Learned estimates of DFT results for possibly hypothetical materials (not simulated directly).

According to an ML model of the study of a defect (r²SCAN+rVV10, against HSE06's band edges), As on Se's site in CsInSe2 (C2/c) (remark: further charges may be stable) has a defect formation enthalpy at mid-gap EF under the growth conditions most favourable to the defect of 1.0 eV.
According to ML-r²SCAN+rVV10 with HSE06 band edges, Ir(111) on MgF2(110) (rutile structure) has a Schottky barrier to the conduction band of 3.6 eV.
At the ML-DFT (r2SCAN) level, AgCa in contact with SiO2 (remark: a learned potential made the glass) shows an unrelaxed work of separation of 2.2 J m-2.
According to ML-DFT (r2SCAN), BiAu3Ga2La3 (Amm2) has an enthalpy of formation of -0.8 eV per atom.
At the ML-r²SCAN+rVV10 level, the HgPSe2S (001) surface (P-1) shows an E_vac − E_VBM of 6.0 eV.
According to ML-DFT (r2SCAN), Cu2NaO2 (Pnma) has a direction-averaged coefficient of linear thermal expansion (CLTE) at room temperature of 15 ×10⁻⁶ K⁻¹.
According to ML-DFT (r2SCAN), CuCoZnAl5ErY2 (P1) has a bulk modulus of 91 GPa.
At the ML-r²SCAN with hybrid band edges level, Ga0.7Sc0.3O1.5 on top of GaN (remark: a learned potential made the glass; this method failed a lab check) shows an electron injection barrier of 0.8 eV.
At the ML-DFT (r2SCAN) level, Pt5Os3AlSc (Immm) shows an ωp of 4.0 eV.
According to ML-r²SCAN with HSE06's shift, a-Ta–Sc–O (21.1 at.% Ta, 10.4 at.% Sc and 68.5 at.% O) (remark: a learned potential made the glass; this method failed a lab check) has a predicted Tauc gap energy ET of 4.8 eV.
At the ML-r²SCAN+rVV10 with HSE06 band edges level, RuAl(110)/InF3(0001) (remark: this method failed a lab check) shows a Schottky barrier to the conduction band of 0.8 eV.
According to ML-r²SCAN+rVV10 on a learned potential's paths, migration of the Se interstitial in Mo6ThSe8 (R-3) (path: the easiest) has an Em of 0.5 eV.